Estimates, from a fitted model

# ML-estimated highest phonon frequency [cm⁻¹]; ML-estimated bulk modulus [GPa]
MoK₂O₂Br₄ 865 13.3
AlBaH₅ 1593 35.4
MoK₈O₆ 542 36.8
Ca₀.₅₆Ba₀.₄₄MoO₄ 906 65
W₂Ni₂Sr₈Se₁₃S₃ 360 42.2
Rb₂LiFeC₆N₆ 2149 27.2
Hg₀.₁₉Cd₀.₈₁Se 201 51
LaSbTe4 172 39.3
BaTi0.3Mn0.7O3 711 121
PtHo₂C₂ 978 140
Ni3Pb2O2 479 75
CdCsCO₃F 1462 58
FOTl 499 125
Al₂CuCa₂O₆ 857 107
Ba3MgGe2O8 809 91
Co₂Mg₃O₆ 637 187
BiPO₃ [No. 15] 1064 46.6
Er₂Ni₅HfO₁₀ 714 179
ReCs₂F₉ 709 13.1
CuCaTe₂O₆ [No. 213] 783 49.8
Ag₂B₄Cr₂Li₃ 759 93
CsLaMo₂O₈ 921 54
F₅N₂OPS₂Si 1544 12.4
Tm4Ti3Cd5S17 386 70